Crystal & Space group & Case & Method & Remark & Result \\
\hline
barium monoferrite (BaFe2O4) & Cmc21 & substitutional calcium impurity at the barium site & ML-r2SCAN with HSE06 band edges & further charges may be stable & transition level above valence band (+1/0) 0.75 eV \\
Ti5Si3(10-10) (P63/mcm)/ZnS(100) (F-43m) stack, coincidence cell 2 & - & - & ML-r2SCAN+rVV10 with HSE06 band edges & this method failed a lab check & electron barrier 1.40 eV \\